At the ML-r2SCAN+U level, LaNiInRuO6 (P-1, #2) (at T = 300 K) shows a κ_lat without phonon-isotope scattering of 4.8 W/(m K).

According to ML-MS2, RuAl4 (Cmmm, #65) has an E_form of -0.38 eV atom⁻¹.

According to ML-HSE06+SOC, Zn0.375Cd0.625Se/InP on GaSb(001) (remark: this method failed a lab check) has a conduction band discontinuity ΔEc (positive if higher in InP) of 0.01 eV.

According to ML-r2SCAN+rVV10 with HSE06 band edges, F-43m GaN(110) on F-43m InP(100) has a valence band discontinuity ΔEv (positive if higher in GaN) of -1.04 eV.

According to an ML model of the study of a defect (r2SCAN+rVV10, against HSE06's band edges, with one trapped carrier's self-interaction removed), a substitutional Cu impurity at the Pb site in PbPtBr6 (C2/c, #15) (remark: further charges may be stable) has an energy of formation of the defect with the Fermi energy at the gap centre, in the growth limit that favours it of 0.82 eV.

According to ML-r2SCAN meta-GGA, Sc2VO4(PO4) (I-4m2, #119) has an E_form of -3.14 eV atom⁻¹.

According to ML-r2SCAN meta-GGA, Th2S3F2 (Ia-3d) has a r2SCAN high-frequency relative permittivity of 5.94.

At the ML-r2SCAN+rVV10 with HSE06 band edges level, a Te vacancy in BeGaAsTe (P222_1, #17) (growth conditions most conducive to defect formation) (remark: further charges may be stable) shows a formation energy for EF in the middle of the band gap of 2.58 eV.

According to ML-HSE06 hybrid DFT, In on Ge's site in ZnGeO3 (R-3) (remark: further charges may be stable) has a charge-state transition level (0/−) referenced to the VBM of 0.69 eV.

According to ML-r2SCAN meta-GGA, a PdGa5/Si(001) Schottky junction, with Ba segregated at the interface has an interface energy E_int of 0.47 J m-2.

At the ML-r2SCAN+rVV10 with HSE06 band edges level, a substitutional F impurity at the Se site in calcium monoselenide (Fm-3m, #225) (growth conditions most conducive to defect formation) (remark: further charges may be stable) shows a formation energy for EF in the middle of the band gap of 0.03 eV.

At the ML-r2SCAN+rVV10 level, amorphous C36H64 at 2.213 g/cm³ (remark: a learned potential made the glass) shows a Young's modulus of elasticity of 243 GPa.